Estimates from a network trained on simulations:

Task: estimate the ML-r²SCAN+D4 result for a (100) slab of BiGdOS₂ in No. 12.
Answer: IP 5.2 eV

Q: What does an ML model of a learned potential give for melt-quenched amorphous SiLaON (26.1 at.% Si, 9.6 at.% La, 59.8 at.% O and 4.5 at.% N)?
A: The specific mass is 3.5 g/cm³.

Task: estimate the ML-r²SCAN+rVV10 result for melt-quenched amorphous niobium lanthanum tantalum oxide (Nb₀.₄₁La₀.₃₉Ta₀.₂O₂.₁₁) (remark: a learned potential made the glass).
Answer: Young modulus 78 GPa

Task: estimate the ML-r²SCAN+rVV10 result for Si₂Bi₄Mo₂CO₁₆ in No. 166.
Answer: B0 103 GPa

Task: estimate the ML-HSE06 + spin-orbit coupling result for an In₀.₆₂₅Al₀.₃₇₅As₀.₃₁₂₅Sb₀.₆₈₇₅/In₀.₈₁₂₅Al₀.₁₂₅Ga₀.₀₆₂₅As₀.₈₇₅Sb₀.₁₂₅ heterostructure, coherently strained to (001)-oriented In₀.₃₁₂₅Al₀.₆₈₇₅Sb (remark: this method failed a lab check).
Answer: barrier height for electrons going from In₀.₆₂₅Al₀.₃₇₅As₀.₃₁₂₅Sb₀.₆₈₇₅ to In₀.₈₁₂₅Al₀.₁₂₅Ga₀.₀₆₂₅As₀.₈₇₅Sb₀.₁₂₅ -0.7 eV

Q: What does ML-r²SCAN with hybrid band edges give for the interface between a-B₀.₆Ti₀.₄O₁.₀₃N₀.₄₄ and 4H-SiC (remark: a learned potential made the glass; this method failed a lab check)?
A: The CBO (B₀.₆Ti₀.₄O₁.₀₃N₀.₄₄ relative to 4H-SiC) is 0.3 eV.

Task: estimate the ML-r²SCAN result for TaSm₄N₅ in No. 164.
Answer: B0 180 GPa

Q: What does ML-r²SCAN give for Ni and Cr on each other's sites in CrCoNi14 in Amm2 (charge: 0)?
A: The site-exchange energy for two neighboring atoms is -0.2 eV.